{"formula": "double-layer Nb3Cl8", "xc": "ML-r²SCAN+rVV10", "remark": "this method failed a lab check", "work of separation [J/m²]": 0.23}
{"formula": "Pb (111)/MoSSe monolayer (Se side down) junction", "xc": "ML-r²SCAN+rVV10", "unrelaxed work of separation [J/m²]": 0.4}
{"formula": "cubic ZnS (100) covered by CuAl2 (110)", "xc": "ML-r²SCAN+rVV10", "remark": "this method failed a lab check", "work of separation [J/m²]": 1.2}
{"formula": "Fm-3m Al(111) on Pnnm CaCl2(110)", "xc": "ML-r²SCAN+rVV10", "remark": "this method failed a lab check", "work of separation [J/m²]": 0.2}
{"formula": "Ta2V3Os", "sg": "P63/mmc", "xc": "ML-DFT (r2SCAN)", "plasma frequency [eV]": 3.4}
{"formula": "Ni2Si (101) with an Al (111) overlayer", "xc": "ML-r²SCAN+rVV10", "remark": "this method failed a lab check", "work of separation [J/m²]": 3.1}
{"formula": "Y2Ti8Rh5N5", "sg": "#71", "case": "(012)-oriented surface", "xc": "ML-DFT (r2SCAN)", "surface energy [J/m²]": 2.0}
{"formula": "Hf9InCu3Ru3", "sg": "#221", "xc": "ML-DFT (r2SCAN)", "shear modulus [GPa]": 58}
{"formula": "CH5N5O6PbS", "sg": "P-1", "case": "O migration by the interstitial mechanism, path: the easiest", "xc": "ML-HSE06 on a learned potential's paths", "migration barrier [eV]": 0.6}
{"formula": "glassy Ge24.4Sn5.7Nb2Mg1.3O66.6", "xc": "ML-r²SCAN with HSE06's shift", "remark": "a learned potential made the glass; this method failed a lab check", "estimated Tauc gap [eV]": 4.1}
{"formula": "amorphous As57P25B18 oxide", "xc": "ML-r²SCAN+rVV10", "remark": "a learned potential made the glass", "density [g/cm³]": 3.5}
{"formula": "Bi2CuZrS5", "sg": "#36", "xc": "ML-r²SCAN+rVV10", "plasma frequency [eV]": 2.0}